formula	method	remark	n-SBH [eV]
monolayer PdSe₂ supported on Co(0001)	ML-r2SCAN+rVV10 with HSE06 band edges	this method failed a lab check	1.05